Al₀.₄₃₇₅Ga₀.₅₆₂₅As₀.₇₅P₀.₂₅/Ga₀.₈₁₂₅Al₀.₁₈₇₅P heterojunction, pseudomorphic on GaAs(001)
functional: ML-HSE06 + SOC
remark: this method failed a lab check
conduction band offset E_c(Al₀.₁₈₇₅Ga₀.₈₁₂₅P) − E_c(Al₀.₄₃₇₅Ga₀.₅₆₂₅As₀.₇₅P₀.₂₅): -0.27 eV

Ca₃Cs₄P₄ in I4̄3m
functional: ML-r2SCAN
predicted band gap E_g: 1.21 eV